Estimated by a model fitted to DFT

estimated HSE06 run on α-Al2O3, Nb_Al-H_i pair finished: defect-pair binding energy for Nb_Al(+1) + H_i(+1) → Nb_Al–H_i(+2) = -0.29 eV
ML-estimated HSE06 run on 4H-SiC (space group P63mc), 1NN complex of a single Cd atom replacing Si with substitutional C on the Si site finished: binding energy with pair and constituents neutral = 0.58 eV
surrogate HSE06 run on wurtzite GaN, C on the Ga sublattice directly beside Ti on the Ga sublattice finished: binding energy associated with C_Ga(+1) + Ti_Ga(+1) → C_Ga–Ti_Ga(+2) = 0 eV
surrogate r2SCAN run on Cu2O, +6 state of W interstitial, cuprite finished: long-range migration barrier = 1.56 eV
surrogate HSE06 run on zircon, ZrSiO4, single Zr vacancy and the La_Zr substitutional defect on neighbouring sites finished: energy released by the reaction La_Zr(-1) + v_Zr(+1) → La_Zr–v_Zr(0) = 0.85 eV
surrogate r2SCAN run on wurtzite AlN, vanadium interstitial migration, +1 charge state finished: migration barrier = 2.37 eV
ML-predicted HSE06 run on α-quartz SiO2, Zr on the Si sublattice in the first coordination shell of the P_O substitutional defect (remark: shallow levels aren't counted) finished: +2/+1 charge-state transition energy above the VBM = 1.72 eV
ML-predicted HSE06 run on HfO2 (space group Pca21), As_Hf-Lu_Hf complex finished: pair binding energy at total charge -4 = -0.21 eV
surrogate HSE06 run on monoclinic ZrO2 (space group P21/c), single Sr atom replacing Zr adjacent to one Cu atom in place of a host Zr atom (remark: shallow levels aren't counted) finished: -1/-2 charge-state transition energy above the VBM = 1.71 eV
ML-estimated HSE06 run on bixbyite In2O3, Hf occupying one In site and W on the In sublattice side by side (remark: shallow levels aren't counted) finished: E(+4/+3) − E_VBM = 2.22 eV
ML-estimated HSE06 run on GaAs (space group F-43m), Pd migration by the interstitial mechanism, zinc-blende, charge 0 finished: hopping barrier for long-range diffusion = 0.32 eV
ML-predicted HSE06 run on cubic Sc2O3 (space group Ia-3), complex of Y substituting for Sc and the Nb_Sc substitutional defect at nearest-neighbour separation finished: binding energy associated with Nb_Sc(-1) + Y_Sc(0) → Nb_Sc–Y_Sc(-1) = 0.22 eV
estimated HSE06 run on silicon, nearest-neighbour configuration of interstitial Cl and Pd on the Si sublattice (remark: shallow levels aren't counted) finished: transition level for +1/0 relative to the VBM = 0.58 eV
ML-HSE06 run on rutile GeO2, vacancy-mediated W_Ge (V_Ge partner) carrying total charge -2 finished: activation energy for migration = 3.37 eV
estimated HSE06 run on β-Ga2O3, O_Ga-Li_i pair (remark: shallow levels aren't counted) finished: +1/0 level relative to the VBM = 2.34 eV
ML-HSE06 run on HfZrO4 (space group Pc), Lu_Hf-Si_Zr complex, an ordered alloy finished: binding energy for E_F pinned at the host's own trapped hole's level = 0.36 eV
ML-HSE06 run on cubic InP (space group F-43m), substitutional Si on the In site immediately neighbouring substitutional As on the In site finished: stabilization energy of the pair in As_In(0) + Si_In(+1) → As_In–Si_In(+1) = 0.19 eV
ML-estimated HSE06 run on zinc-blende ZnSe, complex of Li substituting for Zn and a F_i interstitial finished: binding energy with pair and constituents neutral = 1.04 eV
estimated r2SCAN run on YF3 (space group Pnma), +2 state of interstitially diffusing S, orthorhombic finished: migration barrier = 1.16 eV
estimated HSE06 run on zinc-blende GaSb, In on Ga's site next to O on Sb's site finished: fixed-charge binding energy for In_Ga(0) + O_Sb(-1) → In_Ga–O_Sb(-1) = 0.54 eV
ML-HSE06 run on CuAu-I ordered InGaAs2, arsenic vacancy beside cadmium replacing an indium atom, an ordered alloy (remark: shallow levels aren't counted) finished: transition level above valence band (+2/0) = 0.02 eV
ML-estimated HSE06 run on bixbyite Y2O3, Zn occupying one Y site in the first coordination shell of Ta at a site normally held by Y (remark: shallow levels aren't counted) finished: transition level above valence band (+1/0) = 4.68 eV
ML-predicted HSE06 run on 2H-MoS2 (space group P63/mmc), Ta in place of one Mo atom paired with Te replacing a S atom finished: charge-neutral pair binding energy = 0.23 eV
estimated HSE06 run on hexagonal La2O3, Sc substituting for La beside substitutional Hf on the La sublattice finished: binding energy (positive if they attract) (Fermi level at mid-gap) = 0.28 eV
ML-HSE06 run on zinc-blende CdTe, nearest-neighbour configuration of substitutional Hf on the Cd site and Ta substituting for Cd (remark: shallow levels aren't counted) finished: +3/+1 level, VBM-referenced = 1.21 eV
ML-predicted HSE06 run on HfSiO4 (space group I41/amd), Mg_Hf-P_O complex finished: binding energy (positive if they attract) (Fermi level at the conduction band's bottom) = -0.66 eV
ML-HSE06 run on WS2, As atom at an interstitial site in the -1 charge state, bulk 2H finished: rate-limiting migration barrier = 0.98 eV
estimated HSE06 run on rhombohedral LaAlO3, Lu on Al's site next to Mo on Al's site (remark: shallow levels aren't counted) finished: 0/-1 thermodynamic level (from VBM) = 4.94 eV
estimated HSE06 run on h-BN, complex of Li on the B site and a Mg atom occupying a B site finished: charge-conserving binding energy for Li_B(0) + Mg_B(0) → Li_B–Mg_B(0) = 2.43 eV
surrogate HSE06 run on MgO (space group Fm-3m), complex of a Li_Mg substitution and a Cr_i interstitial finished: energy lowering upon pairing, Li_Mg(-1) + Cr_i(+1) → Li_Mg–Cr_i(0) = 0.87 eV
surrogate HSE06 run on crystalline InGaZnO4, with Ga and Zn ordered in rows, Y on Zn's site next to a vacancy of O finished: fixed-charge binding energy (q = +3) = -0.7 eV
ML-HSE06 run on ceria (CeO2) (space group Fm-3m), complex of As occupying one O site and substitutional Ca on the Ce site at nearest-neighbour separation (remark: shallow levels aren't counted) finished: ε(-2/-3) above the valence band maximum = 2.51 eV